Machine-learning estimates, not calculations

| Formula | Space group | System | Method | Result |
|---|---|---|---|---|
| hexagonal La₂O₃ | P-3m1 | Mg_La–K_La | surrogate DFT-HSE06 | binding energy of the complex (energy cost of separating the pair) for neutral pair from neutral constituents 0.97 eV |
| beta-Si₃N₄ | - | Ti_Si–Ta_Si | surrogate DFT-HSE06 | binding energy of the complex (energy cost of separating the pair) for Ta_Si⁻¹ + Ti_Si⁻¹ → (Ta_Si-Ti_Si)⁻² 0.34 eV |